Surrogate-model predictions

- Mo$_3$Ge(110) [Pm$\bar{3}$n] on C(110) [Fd$\bar{3}$m]: ML-estimated r2SCAN+rVV10 (remark: this method failed a lab check: work of separation) interface separation energy 4.99 J m⁻²
- CuAl$_2$(101) [I4/mcm] on NaHoS$_2$(10$\bar{1}$4) [R$\bar{3}$m]: ML-estimated r2SCAN+rVV10 (remark: this method failed a lab check: work of separation) interface separation energy 0.92 J m⁻²
- Fd-3m Ge(100) on Fm-3m RbBr(100): ML-estimated r2SCAN+rVV10 interface separation energy 0.26 J m⁻²
- Fm-3m Pt(111) on P3121 IrGe4(10-10): ML-estimated r2SCAN+rVV10 interface separation energy 3.35 J m⁻²